Estimates, from a fitted model

Columns: ML-estimated band gap [eV]; ML-estimated thermal conductivity [W/(m K)]; ML-estimated shear modulus G [GPa]
Ag2Zn0.02Cd0.98SiTe4 = 1.4 0.58 14.7
Y3Sc3Bi4O15 = 2.9 1.8 53
Sn0.28Te0.2Pb0.8Se0.72 = 0.15 0.74 23.4
H6C3P4O3 = 3.5 3.1 6.7
SrBaSi4O10 = 6.9 1.7 41.7
MoO1.8Se0.2 = 1.2 10 83
Te6SbCd2Bi = 0.54 0.46 16.0
YbTaOs2O8 = 0.80 4.5 87
Eu2Al3Cr3Cu8O19 = 1.8 3.2 66
SrAl6N8 = 4.2 6.8 96
Fe0.25Mn0.75I2 = 3.8 1.2 8.9
PtNF = 1.6 14 35.5
Cs2CuSe2O6 = 2.8 1.3 12.5
ZnCd3(SeCl2)2 = 2.8 0.9 12.9
TbCr0.95Te0.05O3 = 3.1 3.5 102
NaRbCe2S4 = 2.5 1.5 22.4
Co4Ir2O9 (P-3c1) = 1.0 6.1 62
CsHoCuS3 = 2.0 1.0 22.4
Ga0.04In0.96P = 1.4 24 34.0
Rb0.95K0.05VH2O4 = 3.3 1.3 12.3
Ca0.4Mg0.6Zn2Sb2 = 0.20 1.9 20.4
Pr0.31Gd0.69VO4 = 3.5 5.7 43.5
Hg4GeSe6 (Cc) = 0.9 0.53 15.7
Si0.92Ag6Ge0.08SO8 = 1.9 1.2 21.9